Approximate values from a learned model (not first-principles results)

ML-r2SCAN + SOC gives NaGaWO4(TeO4) [I-4] a valence spin splitting of 2.94 meV.

ML-DFT (r2SCAN) predicts that Y13Co2 [P-1] has a Debye temperature of 236 K.

ML-DFT (r2SCAN) gives a neutral Th vacancy in Fr2ThO3 [C2/m] (Th-rich) a unrelaxed formation energy of 17.4 eV.

ML-hybrid DFT (HSE06) predicts that a substitutional S impurity at the P site (S_P) in Ba2RaLi3P3 [P2, No. 3] (remark: further charges may be stable) has a transition level below conduction band (+1/0) of 0.01 eV.

ML-DFT (r2SCAN) gives Zr7Nb28Ga7Te7C20 [P-6m2] a states at the Fermi level of 0.315 per eV per atom.

ML-DFT (r2SCAN) predicts that Al4Ru [P-3, No. 147] has a Poisson ratio of 0.294.

ML-r2SCAN+rVV10 with HSE06 band edges predicts that cubic MgO(100) with a monoclinic TaAs2(20-1) overlayer (remark: this method failed a lab check) has a hole barrier of 1.90 eV.

ML-r2SCAN shifted to the HSE06 gap predicts that Ba2Zn(LaO3)2 [R-3m, No. 166] has a refractive index at 589 nm (along c) of 2.01.

ML-DFT (r2SCAN) predicts that Tm3Sc4MnZn6Cd [P-1, No. 2] has a volume of 19.8 Å³ per atom.

ML-r2SCAN+U shifted to the HSE06 gap gives CaMn3Sn4O12 [Im-3, No. 204] a predicted onset above band gap of 1.071 eV.

ML-DFT (r2SCAN) predicts that calcium metaantimonate [P-31m, No. 162] has a hole mass (in the ab plane) of 7.1 m_e.

ML-r2SCAN+rVV10 shifted to the HSE06 gap predicts that GeClF [P21/m, No. 11] has an efficiency of an ideal solar cell 0.5 μm thick by direct absorption of 0.0 %.

ML-r2SCAN+rVV10 gives Ti4H10BaN8O6 [P-1] a hole density of states mass of 5.8 m_e.

ML-DFT (r2SCAN) predicts that Hg2RhF7 [P21/c, No. 14] has a r2SCAN gap without the coupling of 0.95 eV.

ML-r2SCAN + SOC predicts that C6H6N4O8 [P-1, No. 2] has a conduction spin splitting of 0.0 meV.

ML-r2SCAN+rVV10 predicts that CrSI [Pmmn, No. 59] (at 300 K) has an isochoric heat capacity of 1.51 MJ/(m³ K).